A fitted model's guesses for possibly hypothetical materials:

Sn9Ag2Mg3 (No. 71); ML-r²SCAN; wavelength of the dip in R(λ): 547 nm